Learned estimates of DFT results for possibly hypothetical materials (not simulated directly).

## Ni3P (110) [I-4]/Mg2NF (001) [I41/amd] interface
ML-r2SCAN+rVV10 with HSE06 band edges results
remark: this method failed a lab check
electron Schottky barrier: 1.7 eV

## NdTe (100) [Fm-3m]/Rb2O (111) [Fm-3m] interface, fit 3
ML-r2SCAN+rVV10 with HSE06 band edges results
remark: this method failed a lab check; 4f levels left out
electron Schottky barrier: 2.1 eV

## P-62m TaN(10-11) on F-43m CdS(110)
ML-r2SCAN+rVV10 with HSE06 band edges results
remark: this method failed a lab check
electron Schottky barrier: -0.1 eV

## Ac (100) [Fm-3m]/Ge2Sb2Te5 (0001) [P-3m1] interface
ML-r2SCAN+rVV10 with HSE06 band edges results
remark: this method failed a lab check
electron Schottky barrier: 0.1 eV

## MoTe2 (001) [P21/m]/KMgCl3 (100) [Pm-3m] interface, fit 4
ML-r2SCAN+rVV10 with HSE06 band edges results
remark: this method failed a lab check
electron Schottky barrier: 3.6 eV

## TbMg (100) [Pm-3m]/BP (100) [F-43m] interface, fit 2
ML-r2SCAN+rVV10 with HSE06 band edges results
remark: this method failed a lab check; 4f levels left out
electron Schottky barrier: 0.9 eV

## Pmmn Ag3Sn(001) on P42/mnm MgSb2O6(001), fit 2
ML-r2SCAN+rVV10 with HSE06 band edges results
remark: this method failed a lab check
electron Schottky barrier: 0.8 eV

## ZrSi2 (010) [Cmcm]/BeS (110) [F-43m] interface
ML-r2SCAN+rVV10 with HSE06 band edges results
remark: this method failed a lab check
electron Schottky barrier: 1.4 eV